Crystal & Space group & Functional & Elastic constant C$_{66}$ [GPa] \\
\hline
Ni$_{4}$PdAl$_{5}$ & P4/mmm, No. 123 & ML-DFT (r2SCAN) & 123.2 \\